Formula; Space group; Theory; Spin splitting of the valence band [meV]
ZnBeS₂; Pmn2₁, No. 31; ML-r2SCAN+SOC; 0.01
C₁₅F₁₇Pa₃O₃; P1̄, No. 2; ML-r2SCAN+SOC; 0.00
BaSrYNbO₆; F4̄3m, No. 216; ML-r2SCAN+SOC; 0.01
NaGaSn₂Br₆; R3, No. 146; ML-r2SCAN+SOC; 21.34
C₆H₁₈Cl₄N₂Pd; P1̄, No. 2; ML-r2SCAN+SOC; 0.00
GeAs₄Se₇; P3̄m1, No. 164; ML-r2SCAN+SOC; 0.00
Ho₃ONSe₂; C2/m, No. 12; ML-r2SCAN+SOC; 0.00
FrMgBO3; P213; ML-r2SCAN+SOC; 15.67
K₂Se₂O₇; C2/c, No. 15; ML-r2SCAN+SOC; 0.00
LiScF4; Pbcn; ML-r2SCAN+SOC; 0.00
CaB2C14; Cmm2; ML-r2SCAN+SOC; 0.02
Ba₆Sr₃I₂Br₄N₁₂; C2/c, No. 15; ML-r2SCAN+SOC; 0.00
AcNbO3(TeO3); P-1; ML-r2SCAN+SOC; 0.00
KSr₂Cd₂Sb₃; Pnma, No. 62; ML-r2SCAN+SOC; 0.00
Li₂ScIO₆; R3̄, No. 148; ML-r2SCAN+SOC; 0.00
Rb₂Mn(CrO₃)₂; C2/m, No. 12; ML-r2SCAN+SOC; 0.00
O₉H₆BrClS; P2₁/c, No. 14; ML-r2SCAN+SOC; 0.00
Ca3N14; P21/c; ML-r2SCAN+SOC; 0.00
Cs₂KBr₅; I4mm, No. 107; ML-r2SCAN+SOC; 1.35
AgGaPtSe₄; I4̄, No. 82; ML-r2SCAN+SOC; 37.31
Gd₂TiO₅; P2₁/c, No. 14; ML-r2SCAN+SOC; 0.00
Ba₃SrTa₂O₉; R3̄m, No. 166; ML-r2SCAN+SOC; 0.00
Cs₂LiP; Cmcm, No. 63; ML-r2SCAN+SOC; 0.00
KBa₈LiSb₆O₂₄; Cm, No. 8; ML-r2SCAN+SOC; 0.02
La₃Ga₅O₁₂; Ia3̄d, No. 230; ML-r2SCAN+SOC; 0.00
K3RhU2O9; P-3m1; ML-r2SCAN+SOC; 0.00
Cs8Te3SeO12; P21/c; ML-r2SCAN+SOC; 0.00
Sc2SnS4; C2/m; ML-r2SCAN+SOC; 0.00
P₈H₁₄N₄O₄; P1̄, No. 2; ML-r2SCAN+SOC; 0.00
Ca6N3IBr2; P-3m1; ML-r2SCAN+SOC; 0.00
BaZnCd₄S₄O₂; P1̄, No. 2; ML-r2SCAN+SOC; 0.00
Fe3ReO8; I213; ML-r2SCAN+SOC; 0.47